Machine-learning estimates, not calculations

* gallium nitride, C(N)–Se(N) complex: surrogate hybrid DFT (HSE06) association energy (positive = bound) for C(N)[-] + Se(N)[+] -> (C(N)-Se(N))[0] 0.5 eV
* silicon, Be(Si)–Pd(Si) complex: ML-estimated hybrid DFT (HSE06) association energy (positive = bound) for Be(Si)[2-] + Pd(Si)[0] -> (Be(Si)-Pd(Si))[2-] 0.5 eV
* 4H-silicon carbide in P63mc, S(C)–Zn(C) complex: ML-hybrid DFT (HSE06) association energy (positive = bound) for S(C)[2+] + Zn(C)[-] -> (S(C)-Zn(C))[+] 1.13 eV
* beta-Ga2O3 in C2/m, Ge on Ga's site next to Na on Ga's site: ML-predicted hybrid DFT (HSE06) association energy (positive = bound) for neutral defects 3.69 eV
* monoclinic zirconia in P21/c, Cu(Zr)–N(O) complex: ML-hybrid DFT (HSE06) association energy (positive = bound) for n-type limit, E_F = E_c -0.55 eV
* hexagonal La2O3 in P-3m1, Cl on O's site next to F on O's site: estimated hybrid DFT (HSE06) association energy (positive = bound) for neutral defects 0.35 eV
* baddeleyite-type hafnium oxide, Cu(i)–O(i) complex: ML-predicted hybrid DFT (HSE06) association energy (positive = bound) for Cu(i)[-] + O(i)[2-] -> (Cu(i)-O(i))[3-] 0.13 eV
* zinc oxide, Mo(Zn)–Zn(i) complex: surrogate hybrid DFT (HSE06) association energy (positive = bound) for Mo(Zn)[3+] + Zn(i)[2+] -> (Mo(Zn)-Zn(i))[5+] -2.39 eV
* 2H-molybdenum disulfide, Li(Mo)–V(S) complex: surrogate hybrid DFT (HSE06) association energy (positive = bound) for Li(Mo)[2-] + V(S)[-] -> (Li(Mo)-V(S))[3-] 0.73 eV
* tetragonal tin monoxide, Al(Sn)–Na(i) complex: estimated hybrid DFT (HSE06) association energy (positive = bound) for Al(Sn)[-] + Na(i)[+] -> (Al(Sn)-Na(i))[0] 0.41 eV
* germanium, Al(Ge)–Te(Ge) complex: ML-hybrid DFT (HSE06) association energy (positive = bound) for neutral defects 1.59 eV
* β-Si3N4 in P63/m, In on Si's site next to Sn on Si's site: surrogate hybrid DFT (HSE06) association energy (positive = bound) for In(Si)[-] + Sn(Si)[0] -> (In(Si)-Sn(Si))[-] -0.17 eV
* α-Al2O3 in R-3c, Ti on Al's site next to interstitial C: ML-estimated hybrid DFT (HSE06) association energy (positive = bound) for neutral defects 1.19 eV
* monoclinic ordered Hf0.5Zr0.5O2 in Pc, Sr(Hf)–Li(i) complex, ordered alloy structure: surrogate hybrid DFT (HSE06) association energy (positive = bound) for neutral defects 4.26 eV
* aluminum nitride, Sc(Al)–Y(Al) complex: ML-estimated hybrid DFT (HSE06) association energy (positive = bound) for Sc(Al)[0] + Y(Al)[0] + e⁻ -> (Sc(Al)-Y(Al))[-] 0.06 eV
* cubic boron nitride in F-43m, V(B)–Ni(i) complex: surrogate hybrid DFT (HSE06) association energy (positive = bound) for neutral defects 6.25 eV